Estimated by a model fitted to DFT

ML-estimated r2SCAN+rVV10 predicts that C2/m As2Te3(201) on P213 FeSi(100) has a W<sub>sep</sub> of 1.67 J m-2.
ML-estimated r2SCAN+rVV10 predicts that the orthorhombic CaTi<sub>2</sub>O<sub>4</sub>(021)/hexagonal InN(10-10) interface (remark: this method failed a lab check: work of separation) has a W<sub>sep</sub> of 2.73 J m-2.
ML-estimated r2SCAN+rVV10 predicts that the orthorhombic PdSi(101)/tetragonal Cu<sub>2</sub>CdGeTe<sub>4</sub>(001) interface (remark: this method failed a lab check: work of separation) has a W<sub>sep</sub> of 1.11 J m-2.
ML-estimated r2SCAN+rVV10 gives the cubic HfIr<sub>3</sub>(111)/cubic Co(111) interface a W<sub>sep</sub> of 4.49 J m-2.
ML-estimated r2SCAN+rVV10 gives the cubic Ni<sub>3</sub>Si(111)/cubic Fe(100) interface a W<sub>sep</sub> of 4.21 J m-2.
ML-estimated r2SCAN+rVV10 gives the tetragonal TiAl<sub>3</sub>(001)/cubic TiNiSn(100) interface (remark: this method failed a lab check: work of separation) a W<sub>sep</sub> of 3.24 J m-2.
ML-estimated r2SCAN+rVV10 predicts that the cubic Cu<sub>3</sub>VSe<sub>4</sub>(100)/cubic VFeSb(100) interface has a W<sub>sep</sub> of 1.9 J m-2.
ML-estimated r2SCAN+rVV10 gives the tetragonal RuO<sub>2</sub>(100)/orthorhombic Ru<sub>5</sub>Si<sub>3</sub>(100) interface a W<sub>sep</sub> of 2.82 J m-2.